Calculated results with some random noise added

According to approximate HSE06, a nearest-neighbor pair of gallium at a silicon site and chlorine on the carbon site in 4H-SiC has a reaction energy gain for Cl_C(+1) + Ga_Si(-1) → Cl_C–Ga_Si(0) of 1.4 eV.
According to approximate HSE06, the Y_Zr substitutional defect in the first coordination shell of P at a site normally held by Si in zircon, ZrSiO4 has a binding energy with pair and constituents neutral of 6.16 eV.
At the approximate HSE06 level, beryllium on the boron site next to a hydrogen atom at an interstitial site in cubic BN shows a reaction energy gain for Be_B(-1) + H_i(-1) → Be_B–H_i(-2) of -0.25 eV.
According to approximate HSE06, Ti on the Hf sublattice immediately neighbouring the F_O substitutional defect in polar orthorhombic HfO2 has a binding energy for all-neutral constituents of 1.82 eV.
According to approximate HSE06, a nearest-neighbor pair of a Li interstitial and a vacant Si site in silicon (remark: the atom fills the vacancy) has a binding energy for all-neutral constituents of 1.68 eV.
At the approximate HSE06 level, F on the O sublattice and a vacancy left by a missing O atom side by side in rutile TiO2 (remark: sensitive to the host's soft mode) shows a neutral binding energy of -0.49 eV.
According to approximate HSE06, Al at a Ga site paired with a Li atom occupying a Ga site in wurtzite GaN has a thermodynamic charge transition level (-1/-2) from the valence band of 0.91 eV.
At the approximate HSE06 level, Cd on the Zn site paired with a Zn vacancy [-2] in wurtzite ZnO shows a migration barrier (in all three dimensions) of 1.07 eV.
According to approximate HSE06, substitutional Zn on the Al site and N substituting for O on neighbouring sites in alpha-Al2O3 has a ε(+2/0) referenced to the valence band edge of 1.47 eV.
According to approximate HSE06, the Sr_La-Sr_La complex in rhombohedral LaAlO3 in R-3c (remark: the host may rearrange around Sr_La–Sr_La(+1)) has a stabilization energy of the pair in Sr_La(0) + Sr_La(+1) → Sr_La–Sr_La(+1) of 0.26 eV.
At the approximate HSE06 level, Ti occupying one Hf site directly beside substitutional Si on the Hf site in hafnon (HfSiO4) shows a distance of the 0/-1 level below the conduction band of 3.49 eV.
At the approximate HSE06 level, the Si_Zr-Ti_Zr pair in monoclinic ZrO2 shows a binding energy (positive if they attract) (Si_Zr(0) + Ti_Zr(0) → Si_Zr–Ti_Zr(0)) of 0.16 eV.
At the approximate HSE06 level, the nearest-neighbour configuration of Ga occupying one Mg site and substitutional Ti on the Mg site in B1 MgO shows a E(+2/+1) − E_VBM of 4.87 eV.
According to approximate HSE06, the 1NN complex of a single Sr atom replacing Hf with W at a site normally held by Hf in HfZrO4 in Pc (an ordered alloy) (remark: the host may rearrange around Sr_Hf–W_Hf(+3); the host may rearrange around Sr_Hf–W_Hf(+2)) has a transition level above valence band (+3/+2) of 0.47 eV.
At the approximate HSE06 level, the Li-on-Be substitution immediately neighbouring the O monovacancy in wurtzite BeO shows an energy released by the reaction Li_Be(-1) + v_O(+2) → Li_Be–v_O(+1) of 1.84 eV.
According to approximate HSE06, a C atom occupying a Ge site paired with a Li interstitial in α-Ge has a binding energy, neutral complex from neutral partners of -0.32 eV.